Estimated by a model fitted to DFT

crystal, method, remark, W_sep [J/m²]
rhombohedral Sb(01-15)/tetragonal LaCuOS(001) junction, ML-r²SCAN+rVV10, this method failed a lab check: work of separation, 0.9
L10 MnPt(001)/cubic SrHg(111) junction, ML-r²SCAN+rVV10, -, 2.2
film of Cr(110) on Sr-terminated orthorhombic perovskite-type SrSnO3(010), ML-r²SCAN+rVV10, this method failed a lab check: a work of adhesion's change between two substrates, 1.4
cubic TiIr3(100)/half-Heusler LiAlSi(100) junction, ML-r²SCAN+rVV10, this method failed a lab check: work of separation, 4.9
Fm-3m Ag(100) on P63/mmc ScTe(10-10), ML-r²SCAN+rVV10, -, 0.8
hexagonal WC(10-10)/α-Pt2Si(100) junction, ML-r²SCAN+rVV10, -, 3.5
P6/mmm ScB2(10-11) on P-4m2 InGaSb2(112) [zincblende (110)], ML-r²SCAN+rVV10, this method failed a lab check: work of separation, 1.6
pyrite-type PdAs2(100)/rhombohedral KLaS2(10-14) junction, ML-r²SCAN+rVV10, this method failed a lab check: work of separation, 0.6
tetragonal ZrAl3(001)/hexagonal Hf(0001) junction, ML-r²SCAN+rVV10, -, 4
P4132 Mo3Al2C(100) on Pa-3 MgTe2(100), ML-r²SCAN+rVV10, this method failed a lab check: work of separation, 1.9
P63/mmc Co(0001) on Im-3m Na(100), ML-r²SCAN+rVV10, -, 1.3
orthorhombic GeS(100)/hexagonal CdSe(10-10) junction, ML-r²SCAN+rVV10, -, 0.4
B2 TiRe(100)/tetragonal Ba3SiO5(001) junction, ML-r²SCAN+rVV10, this method failed a lab check: work of separation, 1.6
kesterite Cu2ZnSnS4(001)/tetragonal XeIF7(001) junction, ML-r²SCAN+rVV10, -, 0.4
tetragonal ZnGeAs2(110)/cubic Rb2O(110) junction, ML-r²SCAN+rVV10, -, 1.2
fcc Co(111)/orthorhombic IrSi(011) junction, ML-r²SCAN+rVV10, -, 3.6
hexagonal Mg(0001)/cubic ZrRu(111) junction, ML-r²SCAN+rVV10, -, 3.1
hexagonal TiSe(10-10)/tetragonal TiAlN2(110) [rock salt (100)] junction, ML-r²SCAN+rVV10, -, 0.7
Pnma Sr3SiO(010) on P63mc CdS(11-20), ML-r²SCAN+rVV10, -, 1.2
Rh(001) on TaN(11−20) (ε-TaN structure), ML-r²SCAN+rVV10, "this method has passed no lab check, and failed one on pairs that react", 3.1
I4/m Nb5Te4(100) on Pm-3m YB6(111), ML-r²SCAN+rVV10, -, 0.4
I4122 CdAs2(100) on P41212 TeO2(100), ML-r²SCAN+rVV10, -, 1
B2 TiTc(111)/cubic NiAl(110) junction, ML-r²SCAN+rVV10, -, 3.6
hexagonal SrAg5(11-21)/orthorhombic AlGaN2(100) [wurtzite (11-20)] junction, ML-r²SCAN+rVV10, this method failed a lab check: work of separation, 1.4
cubic CaSe(100)/cubic RbMnF3(100) junction, ML-r²SCAN+rVV10, -, 1.2
orthorhombic PdSe2(001)/trigonal CaCd2As2(10-11) junction, ML-r²SCAN+rVV10, -, 0.5
P-31c Ti3O(0001) on P63/mmc V2GaC(0001), ML-r²SCAN+rVV10, -, 5.2
tetragonal TmOI(001)/β-BeO2H2(011) junction, ML-r²SCAN+rVV10, -, 0.2
W(110) on SnO(001) (litharge structure), ML-r²SCAN+rVV10, this method failed a lab check: a work of adhesion's change between two substrates, 1.7
WC-type ZrTe(10-10)/bcc Nb(100) junction, ML-r²SCAN+rVV10, -, 1.9
orthorhombic Ru5Si3(110)/cubic Si(100) junction, ML-r²SCAN+rVV10, this method failed a lab check: work of separation, 4.1
body-centered tetragonal In(001)/rhombohedral SrCN2(01-12) junction, ML-r²SCAN+rVV10, this method failed a lab check: work of separation, 0.4